Machine-learning estimates for materials that may not exist (not simulated directly)

Q: What does ML-DFT-r2SCAN give for Sr8GaBiO2 (Cmc2_1, orthorhombic)?
A: The cohesive energy is 3.36 eV/atom.

Task: estimate the ML-r2SCAN+rVV10 result for Fe3GaSi2 (P2_12_12_1, orthorhombic).
Answer: cohesive energy 4.79 eV/atom

Task: estimate the ML-DFT-r2SCAN result for Ga2Ti2O5 (Imma, orthorhombic).
Answer: cohesive energy 5.72 eV/atom

Task: estimate the ML-DFT-r2SCAN result for U3C2Cl2 (P3m1, trigonal).
Answer: cohesive energy 6.08 eV/atom

Task: estimate the ML-DFT-r2SCAN result for Ta4NbMo (C2/m, monoclinic).
Answer: cohesive energy 7.40 eV/atom

Task: estimate the ML-r2SCAN+rVV10 result for C2H7O8P2Yb (P-1).
Answer: cohesive energy 4.77 eV/atom

Q: What does ML-DFT-r2SCAN give for ScAsS4 (P2_1/c, monoclinic)?
A: The cohesive energy is 4.01 eV/atom.

Q: What does ML-DFT-r2SCAN give for Sr2PdPt3Al4 (P-4m2)?
A: The cohesive energy is 4.92 eV/atom.

Q: What does ML-DFT-r2SCAN give for K2IrO3 (P6_3/m, hexagonal)?
A: The cohesive energy is 4.23 eV/atom.

Task: estimate the ML-DFT-r2SCAN result for NiRuSr2 (Amm2, orthorhombic).
Answer: cohesive energy 3.59 eV/atom

Task: estimate the ML-DFT-r2SCAN result for Zr2TiNb6Pb (P4/nmm, tetragonal).
Answer: cohesive energy 5.79 eV/atom

Q: What does ML-DFT-r2SCAN give for Sc2ZrAu2 (P4/mbm)?
A: The cohesive energy is 4.78 eV/atom.

Q: What does ML-DFT-r2SCAN give for Hf4Sc3N8 (C2/m)?
A: The cohesive energy is 7.04 eV/atom.

Task: estimate the ML-DFT-r2SCAN result for InNi5Te8 (F-43m, cubic).
Answer: cohesive energy 3.33 eV/atom

Task: estimate the ML-DFT-r2SCAN result for TaCrRu2C (P4/mmm, tetragonal).
Answer: cohesive energy 6.59 eV/atom

Task: estimate the ML-DFT-r2SCAN result for Ba6V12Cu3Si6Pt5 (Amm2, orthorhombic).
Answer: cohesive energy 4.73 eV/atom

Task: estimate the ML-DFT-r2SCAN result for CsCa2W2ReO12 (C2/c, monoclinic).
Answer: cohesive energy 6.02 eV/atom

Q: What does ML-r2SCAN+rVV10 give for La5AsSe4 (I4/mmm, tetragonal)?
A: The cohesive energy is 5.70 eV/atom.

Q: What does ML-DFT-r2SCAN give for Mg4Rh2PtAu (R-3m, rhombohedral)?
A: The cohesive energy is 4.02 eV/atom.

Q: What does ML-DFT-r2SCAN give for ZrB2Rh3N2 (P-4m2, tetragonal)?
A: The cohesive energy is 6.34 eV/atom.

Q: What does ML-DFT-r2SCAN give for YRuTc2Os2 (C2/m, monoclinic)?
A: The cohesive energy is 6.67 eV/atom.

Q: What does ML-r2SCAN+rVV10 give for Pd3RhLa8 (C2/m, monoclinic)?
A: The cohesive energy is 4.96 eV/atom.

Q: What does ML-DFT-r2SCAN give for Ba3AlWN5 (C2/m, monoclinic)?
A: The cohesive energy is 5.29 eV/atom.

Q: What does ML-DFT-r2SCAN give for Ag4ZnU3N8 (R-3m, rhombohedral)?
A: The cohesive energy is 4.80 eV/atom.